formula	symmetry	functional	result
ThCoN	Pmmm, No. 47	ML-r2SCAN, quasi-harmonic to first order	average linear CTE at 300 K (r2SCAN) 6.8 10⁻⁶/K
Cu2ZnSnSe4	I-4	ML-r²SCAN	orientation-averaged linear expansion coefficient α(300 K) 9.8 10⁻⁶/K
Na₂AgSiO₄	C2/c, No. 15	ML-r2SCAN, quasi-harmonic to first order	average linear CTE at 300 K (r2SCAN) 15.0 10⁻⁶/K
Ni₅PdAl₂	P4/mmm, No. 123	ML-r2SCAN, quasi-harmonic to first order	average linear CTE at 300 K (r2SCAN) 11.2 10⁻⁶/K
Al₄TaSb₃O₁₆	P2, No. 3	ML-r2SCAN, quasi-harmonic to first order	average linear CTE at 300 K (r2SCAN) 4.4 10⁻⁶/K
SiMoP	P4/mmm	ML-r²SCAN	orientation-averaged linear expansion coefficient α(300 K) 7.4 10⁻⁶/K
Al₂V₆FeTc₃	Immm, No. 71	ML-r2SCAN, quasi-harmonic to first order	average linear CTE at 300 K (r2SCAN) 7.1 10⁻⁶/K
Ac₂Cd₃Al₅	P-4m2, No. 115	ML-r2SCAN, quasi-harmonic to first order	average linear CTE at 300 K (r2SCAN) 14.2 10⁻⁶/K
ThTi₃V₁₂B₈C	Fd-3m, No. 227	ML-r2SCAN, quasi-harmonic to first order	average linear CTE at 300 K (r2SCAN) 6.2 10⁻⁶/K
PtSO4	Im-3m	ML-r2SCAN, quasi-harmonic to first order	average linear CTE at 300 K (r2SCAN) 9.9 10⁻⁶/K
Mg₃HgO₄	Cm, No. 8	ML-r²SCAN	orientation-averaged linear expansion coefficient α(300 K) 4.9 10⁻⁶/K
InTaO4	P2/c	ML-r2SCAN, quasi-harmonic to first order	average linear CTE at 300 K (r2SCAN) 4.0 10⁻⁶/K